Estimated by a model fitted to DFT

{"formula": "tetragonal ZrO2", "case": "migration of the arsenic interstitial, 1+ charge state", "xc": "surrogate HSE06 hybrid DFT", "migration barrier [eV]": 1.46}
{"formula": "4H-SiC", "sg": "No. 186", "case": "fluorine-scandium pair (F_Si–Sc_Si)", "xc": "ML-estimated HSE06 hybrid DFT", "remark": "shallow levels aren't counted", "donor ionization energy (0/+1) [eV]": 2.14}